Machine-learning estimates, not calculations

ML-estimated r2SCAN+rVV10 gives an I4/mcm Mo2B(001)/P6_3/mmc WSe2(0001) stack (remark: this method failed a lab check: work of separation) a work of separation of 1.49 J/m².

ML-estimated r2SCAN+rVV10 gives a Fm-3m TiC(100)/P-3m1 Ta2C(0001) stack a work of separation of 4.45 J/m².

ML-estimated r2SCAN+rVV10 gives a R-3 CaSnO3(10-14)/Fm-3m AgBr(110) stack a work of separation of 0.97 J/m².

ML-estimated r2SCAN+rVV10 gives a P2_1/m Pt6Si5(001)/P-3m1 HfS2(0001) stack (remark: this method failed a lab check: work of separation) a work of separation of 1.11 J/m².

ML-estimated r2SCAN+rVV10 gives a F-43m BN(110)/P3_121 GeO2(10-11) stack a work of separation of 1.58 J/m².

ML-estimated r2SCAN+rVV10 gives a P-62m SrP(10-10)/R-3m NaLuS2(10-14) stack a work of separation of 1.1 J/m².

ML-estimated r2SCAN+rVV10 predicts that B-terminated TaB2(0001) with a Na(110) overlayer (remark: this method has passed no lab check, and failed one on pairs that react) has a work of separation of 1.82 J/m².

ML-estimated r2SCAN+rVV10 gives a R-3m PtCoO2(01-12)/P4/mmm MnIr(112) stack a work of separation of 2.79 J/m².